Task: estimate the ML-r2SCAN with HSE06 band edges result for Pt on Na's site in Na2PtS2 [Cmc21] (in the growth that favours it most) (remark: further charges may be stable).
Answer: defect formation energy of the +2 charge state for EF at the valence band edge 1.00 eV

Task: estimate the ML-r2SCAN meta-GGA result for Y3RuIn3Au2 [P-62m].
Answer: cell volume per atom 22.3 A^3/atom

Q: What does ML-r2SCAN + spin-orbit coupling give for Na6I5Cl [C2/m]?
A: The spin-splitting energy ΔE (VB) is 0.00 meV.

Q: What does ML-r2SCAN meta-GGA give for Ga2Nb2In intermetallic [I4/mmm]?
A: The lateral contraction ratio ν is 0.306.